# Neural-network predictions for real and hypothetical materials

AlCrMoO6 (P-4), (102) facet
functional: ML-r²SCAN
adsorption energy of OH by r2SCAN: -0.04 eV

ZnTe (R-3m), (01-18) facet
functional: an ML model of the study of adsorption in HSE06 (starting from r2SCAN's structures)
adsorption energy of S by HSE06: 0.63 eV

Sc3Ti2N5 (I4/mmm), (101) facet
functional: an ML model of the study of adsorption in HSE06 (starting from r2SCAN's structures)
adsorption energy of N by HSE06: 0.35 eV

Ti2CdB2 (P-6m2), (11-22) facet
functional: ML-RPBE
adsorption energy of OH by RPBE: -1.88 eV

Hf2SiN3 (P-3m1), (10-12) surface
functional: ML-BEEF-vdW, on RPBE's structures
adsorption energy of O by BEEF-vdW: -1.78 eV

Pt4SiAs (Pnma), (001) facet
functional: ML-RPBE
adsorption energy of H by RPBE: -0.27 eV

bcc Mg, (110) facet
functional: an ML model of the study of adsorption in HSE06+D4 (starting from r2SCAN's structures)
adsorption energy of H by HSE06+D4: -0.23 eV

Zn2GeSiAs4 (I-4), (100) facet
functional: ML-RPBE
adsorption energy of H by RPBE: -0.02 eV

NiAu (P4/mmm), (112) surface
functional: ML-r²SCAN
adsorption energy of F by r2SCAN: -0.34 eV

Dy2Mn2O7 (Fd-3m), (211) facet
functional: ML-RPBE
adsorption energy of Cl by RPBE: -1.20 eV

Hf4Ni3P8 (P-4m2), (111) facet
functional: an ML model of the study of adsorption in HSE06+D4 (starting from r2SCAN's structures)
adsorption energy of O by HSE06+D4: -1.00 eV

YNiCu (Cmcm), (150) facet
functional: ML-RPBE
adsorption energy of O by RPBE: -1.77 eV

Ge2TeSe (P21/m), (10-2) facet
functional: ML-RPBE
adsorption energy of H by RPBE: 0.93 eV

DyFe4Zn8 (I4/mmm), (100) facet
functional: an ML model of the study of adsorption in HSE06 (starting from r2SCAN's structures)
adsorption energy of CO by HSE06: -1.71 eV

Ti3Rh3PtInGe4 (R3m), (02-21) facet
functional: ML-r²SCAN
adsorption energy of H by r2SCAN: -0.66 eV

Y2Al2Ge2C (I4/mmm), (112) facet
functional: ML-r²SCAN
adsorption energy of F by r2SCAN: -2.45 eV

Ti3MoZn (I4mm), (110) facet
functional: ML-r²SCAN
adsorption energy of F by r2SCAN: -2.62 eV

Ag2HfIn3 (P4/mmm), (001) facet
functional: ML-RPBE
adsorption energy of O by RPBE: 0.19 eV

NaBiSe2 (R-3m), (10-14) facet
functional: an ML model of the study of adsorption in HSE06 (starting from r2SCAN's structures)
adsorption energy of CO by HSE06: -0.14 eV

TiPd4Al3 (R-3m), (10-14) surface
functional: ML-RPBE
adsorption energy of H by RPBE: -0.30 eV

Zn2Mg3 (I4/mmm), (001) facet
functional: ML-r²SCAN
adsorption energy of COOH by r2SCAN: -1.37 eV

RbInO2 (Pbca), (010) facet
functional: ML-RPBE
adsorption energy of C by RPBE: 3.99 eV

Zr5BiGa3 (P63/mcm), (10-10) facet
functional: ML-RPBE
adsorption energy of CO by RPBE: -2.23 eV

CaV3O6 (C2/m), (40-3) facet
functional: an ML model of the study of adsorption in HSE06 (starting from r2SCAN's structures)
adsorption energy of OH by HSE06: -0.55 eV

Zn3O2 (R-3m), (11-20) facet
functional: an ML model of the study of adsorption in HSE06+D4 (starting from r2SCAN's structures)
adsorption energy of O by HSE06+D4: 1.38 eV

LaVO4 (I41/a), (001) surface
functional: ML-BEEF-vdW, on RPBE's structures
adsorption energy of H by BEEF-vdW: 0.27 eV

Ho2Nb3P4 (Pnma), (100) facet
functional: ML-RPBE
adsorption energy of NH by RPBE: -0.99 eV

BiPSe3 (R3m), (40-41) facet
functional: ML-r²SCAN
adsorption energy of CO by r2SCAN: -0.27 eV

Pd5GaAs (P4/mmm), (100) facet
functional: ML-RPBE
adsorption energy of H by RPBE: -0.19 eV

Hf3Tl2Zn2Pd2Pt2 (R3m), (11-20) facet
functional: ML-RPBE
adsorption energy of N by RPBE: -1.22 eV

Ba2SnSe2S2 (Ama2), (010) facet
functional: ML-RPBE
adsorption energy of H by RPBE: 1.01 eV

Y2Au3Zn (Fmmm), (001) facet
functional: an ML model of the study of adsorption in HSE06+D4 (starting from r2SCAN's structures)
adsorption energy of H by HSE06+D4: -0.55 eV